Rb<sub>2</sub>Zn<sub>4</sub>Mn<sub>2</sub>Si<sub>4</sub>O<sub>15</sub> in #44; ML-r2SCAN+U; lattice vibrational free energy at 1000 K: -221 meV per atom
V<sub>6</sub>O<sub>5</sub>F<sub>19</sub> in #8; ML-r2SCAN+U; lattice vibrational free energy at 1000 K: -241 meV per atom
Fe<sub>5</sub>Al<sub>4</sub>Nb in #123; ML-r²SCAN; lattice vibrational free energy at 1000 K: -290 meV per atom
Zn<sub>3</sub>AsP in #11; ML-r²SCAN; lattice vibrational free energy at 1000 K: -433 meV per atom
Cu2SeS in Cmm2; ML-r²SCAN; lattice vibrational free energy at 1000 K: -405 meV per atom
β-ZrNBr; ML-r2SCAN+rVV10; lattice vibrational free energy at 1000 K: -281 meV per atom
YbF<sub>2</sub> in #60; ML-r2SCAN+rVV10; lattice vibrational free energy at 1000 K: -351 meV per atom
GeTeS in #14; ML-r2SCAN+rVV10; lattice vibrational free energy at 1000 K: -432 meV per atom
V9O22 in P1; ML-r2SCAN+U; lattice vibrational free energy at 1000 K: -191 meV per atom
SrZnHgTe<sub>2</sub>S in #166; ML-r2SCAN+rVV10; lattice vibrational free energy at 1000 K: -517 meV per atom
Ag18Bi5AuSe18 in P1; ML-r²SCAN; lattice vibrational free energy at 1000 K: -559 meV per atom
GeIr<sub>2</sub>Te<sub>3</sub> in #4; ML-r²SCAN; lattice vibrational free energy at 1000 K: -398 meV per atom
BaTiGe<sub>3</sub>O<sub>9</sub> in #188; ML-r²SCAN; lattice vibrational free energy at 1000 K: -215 meV per atom
EuMn<sub>7</sub>O<sub>12</sub> in #215; ML-r2SCAN+U; lattice vibrational free energy at 1000 K: -213 meV per atom
FeC<sub>2</sub>O<sub>5</sub> in #15; ML-r2SCAN+U; lattice vibrational free energy at 1000 K: -123 meV per atom
Nd2RhSi3 in P6/mmm; ML-r²SCAN; lattice vibrational free energy at 1000 K: -360 meV per atom